At the ML-r²SCAN level, the amorphous SiO2/HfO2 interface modified by an oxide layer of 75 at.% Lu and 25 at.% Rb on a cation basis (remark: a learned potential made the glass; this method failed a lab check; the HfO2 is largely crystalline) shows a ΔVth of -0.68 V.
According to ML-r²SCAN, amorphous SiO2/HfO2 with a mixed-oxide dipole layer (50% Ta, 50% In, 3.6×10¹⁴ cations/cm²) (remark: a learned potential made the glass; this method failed a lab check; the HfO2 is largely crystalline) has a ΔVth of -0.12 V.
According to ML-r²SCAN, the amorphous SiO2/HfO2 interface modified by an oxide layer of 50 at.% Ra and 50 at.% Zr on a cation basis (remark: a learned potential made the glass; this method failed a lab check; the HfO2 is largely crystalline) has a ΔVth of -0.74 V.
According to ML-r²SCAN, the amorphous SiO2/HfO2 interface modified by an oxide layer of 50 at.% Mg and 50 at.% Pm on a cation basis (remark: a learned potential made the glass; this method failed a lab check; the HfO2 is largely crystalline) has a ΔVth of -0.46 V.
At the ML-r²SCAN level, the amorphous SiO2/HfO2 interface modified by an oxide layer of 75 at.% Li and 25 at.% Po on a cation basis (remark: a learned potential made the glass; this method failed a lab check; the HfO2 is largely crystalline) shows a ΔVth of -1.08 V.
At the ML-r²SCAN level, the amorphous SiO2/HfO2 interface modified by an oxide layer of 75 at.% W and 25 at.% Ho on a cation basis (remark: a learned potential made the glass; this method failed a lab check; the HfO2 is largely crystalline) shows a ΔVth of -0.18 V.
At the ML-r²SCAN level, the amorphous SiO2/HfO2 interface modified by an oxide layer of 75 at.% Lu and 25 at.% Ba on a cation basis (remark: a learned potential made the glass; this method failed a lab check; the HfO2 is largely crystalline) shows a ΔVth of -0.58 V.
According to ML-r²SCAN, the amorphous SiO2/HfO2 interface modified by an oxide layer of 75 at.% Y and 25 at.% Be on a cation basis (remark: a learned potential made the glass; this method failed a lab check; the HfO2 is largely crystalline) has a ΔVth of -0.30 V.
At the ML-r²SCAN level, a stack with Zr oxide between amorphous SiO2 and amorphous HfO2 at a coverage of 10.9×10¹⁴ cations/cm² (remark: a learned potential made the glass; this method failed a lab check; the HfO2 is largely crystalline) shows a ΔVth of -0.09 V.
According to ML-r²SCAN, amorphous SiO2/HfO2 with an oxide layer of 75% Ge and 25% Be (remark: a learned potential made the glass; this method failed a lab check; the HfO2 is largely crystalline) has a ΔVth of 0.01 V.
At the ML-r²SCAN level, the amorphous SiO2/HfO2 interface modified by an oxide layer of 75 at.% Ho and 25 at.% Ca on a cation basis (remark: a learned potential made the glass; this method failed a lab check; the HfO2 is largely crystalline) shows a ΔVth of -0.50 V.
At the ML-r²SCAN level, the amorphous SiO2/HfO2 interface modified by an oxide layer of 75 at.% Sn and 25 at.% Ta on a cation basis (remark: a learned potential made the glass; this method failed a lab check; the HfO2 is largely crystalline) shows a ΔVth of -0.09 V.
At the ML-r²SCAN level, the amorphous SiO2/HfO2 interface modified by an oxide layer of 75 at.% Po and 25 at.% Tl on a cation basis (remark: a learned potential made the glass; this method failed a lab check; the HfO2 is largely crystalline) shows a ΔVth of -0.92 V.
At the ML-r²SCAN level, the amorphous SiO2/HfO2 interface modified by an oxide layer of 75 at.% La and 25 at.% Sn on a cation basis (remark: a learned potential made the glass; this method failed a lab check; the HfO2 is largely crystalline) shows a ΔVth of -0.53 V.
According to ML-r²SCAN, the amorphous SiO2/HfO2 interface modified by an oxide layer of 50 at.% Tb and 50 at.% W on a cation basis (remark: a learned potential made the glass; this method failed a lab check; the HfO2 is largely crystalline) has a ΔVth of -0.23 V.
According to ML-r²SCAN, the amorphous SiO2/HfO2 interface modified by an oxide layer of 50 at.% Sr and 50 at.% Y on a cation basis (remark: a learned potential made the glass; this method failed a lab check; the HfO2 is largely crystalline) has a ΔVth of -0.84 V.